Estimated by a model fitted to DFT

Calculations on dititanium oxide (01-11) (P-3m1) deposited on disilicon dinitride oxide (010) (Cmc21) with ML-r2SCAN+rVV10 (remark: this method failed a lab check: work of separation) yield a work of separation of 2.43 J/m².

Calculations on strontium (0001) (P63/mmc) deposited on HoHg (111) (Pm-3m) with ML-r2SCAN+rVV10 yield a work of separation of 1.52 J/m².

Calculations on Fm-3m Pt(100) on P4/nmm BiOCl(001) with ML-r2SCAN+rVV10 (remark: this method failed a lab check: work of separation) yield a work of separation of 0.7 J/m².

Calculations on the barium sulfate (100)/titanium (0001) interface with ML-r2SCAN+rVV10 (remark: this method failed a lab check: a work of adhesion's change between two substrates) yield a work of separation of 1.15 J/m².

Calculations on molybdenum disilicide (101) (I4/mmm) deposited on rhenium (10-10) (P63/mmc) with ML-r2SCAN+rVV10 yield a work of separation of 4.48 J/m².

With ML-r2SCAN+rVV10, we obtain for Zr3AlN (001) (Cmcm) deposited on AlInP2 (112) (P-4m2) [zincblende (110)] (remark: this method failed a lab check: work of separation) a work of separation of 2.1 J/m².

Calculations on antimony trisulfide (100) (Pnma) deposited on cesium hexachloroplumbate(IV) (100) (Fm-3m) with ML-r2SCAN+rVV10 yield a work of separation of 0.15 J/m².

Calculations on platinum monogermanide (001) (Pnma) deposited on boron suboxide (01-12) (R-3m) with ML-r2SCAN+rVV10 (remark: this method failed a lab check: work of separation) yield a work of separation of 2.29 J/m².